Estimates for ideal, clean interfaces

| Compound | Theory | Work of separation (WoS) [J/m^2] |
|---|---|---|
| film of CuS2 (110) [Pa-3] on ZrRu (100) [Pm-3m] | surrogate r2SCAN+rVV10 | 5.3 |
| film of Co (100) [Fm-3m] on Hf3Si2 (111) [P4/mbm] | surrogate r2SCAN+rVV10 | 4.1 |